Throughout this document, values are a machine-learned model's estimates of what the named functional would produce, not calculations or measurements. Some random noise has been added.

The predicted binding energy of the complex (positive means attraction) for neutral pair from neutral constituents for P on Se's site next to S on Se's site in 2H-WSe2 (P63/mmc), using ML-HSE06, is about 0.5 eV.
The ML-HSE06 binding energy (positive if they attract) (between neutral defects) for interstitial H next to interstitial Zn in diamond-cubic Ge (Fd-3m) is 1.1 eV.
In this work, the segregation energy (dopant energy at the best interface site minus that inside the semiconductor) for the tantalum interstitial at the plane of contact between VNi$_{3}$ and Si(110) (remark: an idealized interface) at the ML-r²SCAN level is -2.56 eV.
This section concerns Rh(111) bonded to Hf-terminated orthorhombic perovskite-structured SrHfO$_{3}$(101) with an amount of sulfur equivalent to 0.57 ML in between (remark: not checked against measurements), whose work of separation after relaxation in ML-r²SCAN is 0.2 J/m2.
Within ML-r²SCAN, the best-site segregation energy for Y$_{3}$Ge$_{5}$ on Si(111) with nitrogen at a site normally held by Si at the interface (remark: an idealized interface) comes to about -0.89 eV.
ML-r²SCAN puts the interfacial segregation energy (energy at the preferred interface site, taking the semiconductor interior as zero) for a single nitrogen interstitial in the interfacial region of a-Zr$_{0.7}$La$_{0.3}$O$_{1.85}$/Si(100) (remark: an idealized interface; a learned potential made the glass) at -1.4 eV.
The predicted binding energy (positive if they attract) (between neutral defects) for a nearest-neighbor Ge_Sn–Cl_O pair in cassiterite (tin dioxide), using ML-HSE06, is 1.2 eV.
As for interstitial vanadium where ZrC meets Si(110) (remark: an idealized interface), the best-site segregation energy (interface minus semiconductor interior) with ML-r²SCAN comes out at about -1.7 eV.
The ML-HSE06 prediction for the pairing energy (> 0 is attractive) for neutral defects of Si_{Ge}-C_{Ge} in Ge is 0.1 eV.
We report the ML-r2SCAN+rVV10 relaxed work of separation (cost per unit area of detaching the film, with the impurity on the more favourable face) for Os(0001) on delafossite-structured PtCoO$_{2}$(01$\bar{1}$2) with carbon at an areal density of 7.2 nm^-2 between them (remark: this method has passed no lab check, and failed one on pairs that react) as 2.3 J/m2.
Modelling an antimony–bismuth defect pair (Sb$_\text{Si}$–Bi$_\text{Si}$) in diamond cubic silicon (Fd$\bar{3}$m) with ML-HSE06, one finds that the binding energy of the complex (neutral pair from neutral constituents, positive means attraction) is 0.53 eV.
For reference, the ML-r2SCAN+rVV10 work of separation (relaxed, with the impurity staying on whichever surface gives the lower energy) for TiSi-terminated Mn5Si3-structured Ti$_{5}$Si$_{3}$(0001) covered first with fluorine at a coverage of 0.31 ML and then with Sc(0001) (remark: this method has passed no lab check, and failed one on pairs that react) is 2.37 J/m2.
For a single ZnAl2V defect in diamond-cubic Ge, the vacancy-dopant cluster binding energy (amount by which the neutral cluster lies below all its isolated neutral parts) expected from ML-HSE06 is 1.7 eV.
We report the ML-r²SCAN minimum segregation energy (interface minus semiconductor interior, at the most favourable site) for molybdenum at an interstitial site located at the Ge(100)/W (bcc) boundary (remark: an idealized interface) as -2.8 eV.
The ML-HSE06 result for the binding energy (positive if they attract) (between neutral defects) of the Na–In complex (Na_Ti–In_Ti) in anatase TiO2 is -1.1 eV.
The predicted best-site segregation energy for the V$_{3}$B$_{2}$/Si(100) interface with the N_i defect (remark: an idealized interface), using ML-r²SCAN, is about -2.00 eV.
For an interface between Pt (fcc) and SiGe(110) containing substitutional arsenic (remark: an idealized interface), ML-r²SCAN gives the interfacial segregation energy (energy at the preferred interface site, taking the semiconductor interior as zero) as -1.1 eV.
In this work, the relaxed separation energy per unit area for Al(111) deposited over fluorine at 2/3 monolayer coverage on B-terminated aluminium diboride-structured VB$_{2}$(0001) (remark: this method has passed no lab check, and failed one on pairs that react) at the ML-r2SCAN+rVV10 level is 2.3 J/m2.
